Estimates for ideal, clean interfaces

{"compound": "YB₄ (001) [P4/mbm] on V₃Sn (100) [Pm-3n]", "method": "surrogate r²SCAN+rVV10", "work of separation [J/m²]": 4.13}
{"compound": "LaGa₂ (0001) [P6/mmm] on TbHg (110) [Pm-3m]", "method": "surrogate r²SCAN+rVV10", "work of separation [J/m²]": 2.11}
{"compound": "YGe (001) [Cmcm] on HfRu (110) [Pm-3m]", "method": "surrogate r²SCAN+rVV10", "work of separation [J/m²]": 2.63}
{"compound": "Tb (0001) [P6₃/mmc] on 6H SiC (0001)A", "method": "surrogate r²SCAN+rVV10", "remark": "this method failed a lab check: work of separation", "work of separation [J/m²]": 4.62}